Task: estimate the ML-r2SCAN+rVV10 result for Rb3Na2CuP2 in P63/mmc.
Answer: effective hole mass 2.2 mₑ

Q: What does ML-r2SCAN+rVV10 give for PaMnAgSe3S in Imma?
A: The effective hole mass is 1.0 mₑ.

Q: What does an ML model of a calculation of effective masses (r2SCAN on HSE06's structure, without spin-orbit coupling) give for Ti3GeO8 in C222?
A: The average hole effective mass is 3.1 mₑ.

Task: estimate the ML-r²SCAN result for Yb2Ge4SO14 in P-1.
Answer: effective hole mass 11 mₑ

Task: estimate the ML-r²SCAN result for YCuMo2O8 in P1.
Answer: effective hole mass 5 mₑ

Task: estimate the ML-r2SCAN+U result for Mg3Ti3Mn7Cr7Co7O36 in C2/m.
Answer: effective hole mass 9 mₑ

Q: What does ML-r²SCAN give for filled skutterudite ThOs4P12?
A: The effective hole mass is 0.27 mₑ.

Q: What does ML-r²SCAN give for Cu3Sc2AlO6 in P4122?
A: The effective hole mass is 6 mₑ.